| Compound | Symmetry | Theory | Remark | Result |
|---|---|---|---|---|
| FeTe4Mo2Rh | P3221 | ML-HSE | - | predicted bandgap energy 0.03 eV |
| Ti3PaZrY3Sb4 | Pmc21 | ML-r²SCAN | - | predicted bandgap energy 0.00 eV |
| InAs/In0.1875Al0.8125As0.5Sb0.5 heterojunction grown on GaSb(110) | - | ML-HSE06 + SOC | this method failed a lab check | CBO (In0.1875Al0.8125As0.5Sb0.5 − InAs) 1.21 eV |
| FrAlSe2 | P-1 | ML-r2SCAN+rVV10 | - | ΔHf -1.35 eV per atom |